Estimated by a model fitted to DFT

At the ML-estimated r2SCAN+rVV10 level, Pnma LaScO3(100) on Pnma NdScO3(001) shows an ideal work of separation of 2.9 J m-2.

At the ML-estimated r2SCAN+rVV10 level, an orthorhombic Pd$_{3}$Te$_{2}$(010)/cubic AuZn(110) junction shows an ideal work of separation of 1.9 J m-2.

At the ML-estimated r2SCAN+rVV10 level, a hexagonal Co(0001)/NaCl-type InTe(110) junction shows an ideal work of separation of 1.9 J m-2.

At the ML-estimated r2SCAN+rVV10 level, Fm-3m RbI(110) on I-4 Cu2ZnSnS4(100) shows an ideal work of separation of 0.3 J m-2.

At the ML-estimated r2SCAN+rVV10 level, an orthorhombic NiGe(011)/orthorhombic AlGaN$_{2}$(010) [wurtzite (10-10)] junction (remark: this method failed a lab check: work of separation) shows an ideal work of separation of 1.6 J m-2.

At the ML-estimated r2SCAN+rVV10 level, a hexagonal close-packed Os(0001)/cubic TmAu(111) junction shows an ideal work of separation of 3.5 J m-2.

According to ML-estimated r2SCAN+rVV10, a rhombohedral RbTmS$_{2}$(10-14)/monoclinic VS$_{4}$(11-1) junction has an ideal work of separation of 0.4 J m-2.

According to ML-estimated r2SCAN+rVV10, a trigonal Ge$_{2}$As$_{2}$Te$_{5}$(0001)/hexagonal CdS(10-10) junction has an ideal work of separation of 0.3 J m-2.

According to ML-estimated r2SCAN+rVV10, a trigonal Co$_{2}$AlSi$_{2}$(11-20)/tetragonal AlGaAs$_{2}$(100) [zincblende (110)] junction (remark: this method failed a lab check: work of separation) has an ideal work of separation of 1.6 J m-2.

At the ML-estimated r2SCAN+rVV10 level, a hexagonal Ru$_{7}$B$_{3}$(10-10)/rhombohedral IrF$_{3}$(10-14) junction (remark: this method failed a lab check: work of separation) shows an ideal work of separation of 3.3 J m-2.

According to ML-estimated r2SCAN+rVV10, Pnma NiGe(101) on P63/mmc YSF(0001) (remark: this method failed a lab check: work of separation) has an ideal work of separation of 0.5 J m-2.

According to ML-estimated r2SCAN+rVV10, an α-CaF$_{2}$(111)/rhombohedral Bi$_{2}$Te$_{2}$S(0001) junction has an ideal work of separation of 0.2 J m-2.

According to ML-estimated r2SCAN+rVV10, an α-Co$_{2}$Si(001)/zinc-blende BN(100) junction (remark: this method failed a lab check: work of separation) has an ideal work of separation of 4 J m-2.

According to ML-estimated r2SCAN+rVV10, a tetragonal VNi$_{3}$(101)/tetragonal Hf$_{5}$Te$_{4}$(100) junction has an ideal work of separation of 2.1 J m-2.

According to ML-estimated r2SCAN+rVV10, I-42m Cu2WS4(001) on I-4 Cu2ZnSnS4(100) has an ideal work of separation of 0.2 J m-2.

At the ML-estimated r2SCAN+rVV10 level, a hexagonal BaAgSb(11-20)/rhombohedral KLaTe$_{2}$(0001) junction shows an ideal work of separation of 0.5 J m-2.

According to ML-estimated r2SCAN+rVV10, Pm-3m ZrRu(110) on P-3m1 PtSe2(0001) has an ideal work of separation of 2.2 J m-2.

According to ML-estimated r2SCAN+rVV10, a tetragonal InGaSb$_{2}$(112) [zincblende (110)]/orthorhombic Ba$_{2}$In$_{2}$O$_{5}$(100) junction has an ideal work of separation of 2 J m-2.

According to ML-estimated r2SCAN+rVV10, a hexagonal Ba$_{4}$Ta$_{2}$O$_{9}$(10-10)/orthorhombic RbO(001) junction has an ideal work of separation of 0.5 J m-2.

According to ML-estimated r2SCAN+rVV10, Cmcm TaB(010) on P63/mmc LiO(10-10) (remark: this method failed a lab check: work of separation) has an ideal work of separation of 5.6 J m-2.

At the ML-estimated r2SCAN+rVV10 level, a L12 TmIn$_{3}$(111)/rhombohedral B$_{13}$C$_{2}$(0001) junction shows an ideal work of separation of 2.7 J m-2.

At the ML-estimated r2SCAN+rVV10 level, a cubic Laves phase YRh$_{2}$(110)/cubic SnF$_{3}$(110) junction (remark: this method failed a lab check: work of separation) shows an ideal work of separation of 3 J m-2.

According to ML-estimated r2SCAN+rVV10, a hexagonal YSi$_{2}$(10-11)/cubic TaIr$_{3}$(100) junction has an ideal work of separation of 4.8 J m-2.

According to ML-estimated r2SCAN+rVV10, Cu(111) on La2O3(0001) (A-type sesquioxide structure) (remark: this method failed a lab check: a work of adhesion's change between two substrates) has an ideal work of separation of 0.9 J m-2.